Machine-learning estimates, not calculations

Formula & Functional & Remark & Result \\
\hline
orthorhombic lead chloride (100) on a hexagonal beryllium oxide (112̄0) substrate & ML-estimated r2SCAN+rVV10 & - & separation work 0.39 J/m2 \\
β-Co(110) on a rhombohedral Ge₄As₂Te₇(0001) substrate & ML-estimated r2SCAN+rVV10 & this method failed a lab check: work of separation & separation work 1.76 J/m2 \\
tetragonal tin(101) on a chalcopyrite silver aluminum telluride (110) substrate & ML-estimated r2SCAN+rVV10 & this method failed a lab check: work of separation & separation work 0.52 J/m2 \\
monoclinic tantalum diantimonide (001) on a body-centered cubic vanadium(111) substrate & ML-estimated r2SCAN+rVV10 & - & separation work 3.89 J/m2 \\
cubic sodium sulfide (111) on a trigonal CaMg₂Bi₂(0001) substrate & ML-estimated r2SCAN+rVV10 & - & separation work 0.99 J/m2 \\
tetragonal CoGa₃(111) on a β-Co(111) substrate & ML-estimated r2SCAN+rVV10 & - & separation work 3.17 J/m2 \\
cubic Co₂MnGa(110) on a tetragonal HgCdTe₂(100) [zincblende (110)] substrate & ML-estimated r2SCAN+rVV10 & this method failed a lab check: work of separation & separation work 1.48 J/m2 \\
F-43m BeTe(100) on P4/nmm NdOCl(001) & ML-estimated r2SCAN+rVV10 & - & separation work 0.6 J/m2 \\
cubic rubidium oxide (111) on a monoclinic Ga₄GeO₈(001) substrate & ML-estimated r2SCAN+rVV10 & - & separation work 0.69 J/m2 \\
orthorhombic platinum monogermanide (001) on a tetragonal CuAu(001) substrate & ML-estimated r2SCAN+rVV10 & - & separation work 2.85 J/m2 \\
hexagonal La₁₀Si₈O₃(101̄0) on an orthorhombic aluminum tantalate (001) substrate & ML-estimated r2SCAN+rVV10 & this method failed a lab check: work of separation & separation work 1.38 J/m2 \\
nickel disilicide (111) (fluorite structure)–aluminum(001) interface & ML-estimated r2SCAN+rVV10 & this method has passed no lab check, and failed one on pairs that react & ideal work of separation (W_sep) 1.95 J/m2 \\